Machine-learning estimates, not calculations

ML-r²SCAN+rVV10 predicts that RbAlF4(100) (P4/mbm) with a GdVO4(110) (I4_1/amd) overlayer has a work of interfacial separation of 1 J/m2.

ML-r²SCAN+rVV10 predicts that Bi2Ir2O7(111) (Fd-3m) with a PdTe2(0001) (P-3m1) overlayer has a work of interfacial separation of 1.2 J/m2.

ML-r²SCAN+rVV10 predicts that RbDyO2(10-14) (R-3m) with a MoB(001) (I4_1/amd) overlayer (remark: this method failed a lab check: work of separation) has a work of interfacial separation of 1 J/m2.

ML-r²SCAN+rVV10 predicts that Li(110) on top of ε-TaN-type TaN(11−20) (remark: this method has passed no lab check, and failed one on pairs that react) has a work of separation (WoS) of 2.2 J/m2.

ML-r²SCAN+rVV10 gives I4/mmm TiAl3(001) on Fm-3m NaCl(110) (remark: this method failed a lab check: work of separation) a work of interfacial separation of 0.6 J/m2.

ML-r²SCAN+rVV10 gives SrZrO3(100) (Pm-3m) with a KTbS2(0001) (R-3m) overlayer a work of interfacial separation of 0.4 J/m2.

ML-r²SCAN+rVV10 predicts that SrAg5(10-10) (P6/mmm) with a Ga(111) (Cmce) overlayer has a work of interfacial separation of 1.8 J/m2.

ML-r²SCAN+rVV10 predicts that NaMgAs(101) (P4/nmm) with a LaBr3(10-10) (P6_3/m) overlayer has a work of interfacial separation of 0.4 J/m2.

ML-r²SCAN+rVV10 predicts that TbHg(111) (Pm-3m) with a V3S(101) (I-42m) overlayer has a work of interfacial separation of 2.9 J/m2.

ML-r²SCAN+rVV10 gives Hf(10-11) (P6_3/mmc) with a ZrRh3(111) (Pm-3m) overlayer a work of interfacial separation of 4.9 J/m2.

ML-r²SCAN+rVV10 predicts that Ru(0001) on top of baddeleyite-type ZrO2(111) (remark: this method failed a lab check: a work of adhesion's change between two substrates) has a work of separation (WoS) of 1.5 J/m2.

ML-r²SCAN+rVV10 gives CeO2(111) (Fm-3m) with a BiS2(10-1) (C2/m) overlayer a work of interfacial separation of 0.7 J/m2.

ML-r²SCAN+rVV10 predicts that Bi2TeO5(100) (Aem2) with a VRh3(100) (Pm-3m) overlayer (remark: this method failed a lab check: work of separation) has a work of interfacial separation of 2.2 J/m2.

ML-r²SCAN+rVV10 gives InNbO4(010) (P2/c) with a Ho(0001) (P6_3/mmc) overlayer (remark: this method failed a lab check: work of separation) a work of interfacial separation of 3 J/m2.

ML-r²SCAN+rVV10 predicts that MnPt(110) (P4/mmm) with a MoP(10-10) (P-6m2) overlayer has a work of interfacial separation of 3.1 J/m2.

ML-r²SCAN+rVV10 gives P4/nmm BiOBr(001) on Fd-3m MgIn2S4(100) a work of interfacial separation of 0.2 J/m2.

ML-r²SCAN+rVV10 predicts that RbTmS2(10-14) (R-3m) with a La2O2Te(103) (I4/mmm) overlayer has a work of interfacial separation of 1.1 J/m2.

ML-r²SCAN+rVV10 predicts that K2SnCl6(110) (Fm-3m) with an Al(111) (Fm-3m) overlayer (remark: this method failed a lab check: work of separation) has a work of interfacial separation of 0.6 J/m2.

ML-r²SCAN+rVV10 predicts that AlAs(110) (F-43m) with a Sb2Se3(100) (Pnma) overlayer has a work of interfacial separation of 0.4 J/m2.

ML-r²SCAN+rVV10 gives Cr3Si(110) (Pm-3n) with a TiAl3(001) (I4/mmm) overlayer a work of interfacial separation of 4.4 J/m2.

ML-r²SCAN+rVV10 gives BaGeF6(10-10) (R-3m) with a RbAlF4(001) (P4/mbm) overlayer a work of interfacial separation of 0.1 J/m2.

ML-r²SCAN+rVV10 gives Cmcm CrB(021) on P-6m2 NbN(10-10) a work of interfacial separation of 4.5 J/m2.

ML-r²SCAN+rVV10 predicts that TiSe2(0001) (P-3m1) with a Be(0001) (P6_3/mmc) overlayer has a work of interfacial separation of 0.4 J/m2.

ML-r²SCAN+rVV10 predicts that PtP2(100) (Pa-3) with a PdCu3(100) (Pm-3m) overlayer (remark: this method failed a lab check: work of separation) has a work of interfacial separation of 2.9 J/m2.